Rough figures, taken from calculations and perturbed at random

The (H_{i} + H_{i}) complex in α-quartz silicon dioxide in P3221, No. 154 was studied in approximate HSE06, where its E_bind (energy cost of separating the pair) for neutral pair from neutral constituents equals 4.61 eV.